Estimates, from a fitted model

Columns: ML-estimated enthalpy of formation [eV/at.]; ML-estimated average volume per atom [Å³]; ML-estimated Debye temperature Θ_D [K]
Cs2GaCl5: -1.9, 33.1, 139
CrTe4Cd: -0.30, 28.9, 173
Sb21Pt8: -0.42, 24.3, 259